Mg12Mo3WN16 [P-1], interstitial Mo
functional: ML-HSE06 hybrid DFT
remark: further charges may be stable
charge-state transition level (+1/0) referenced to the VBM: 2.64 eV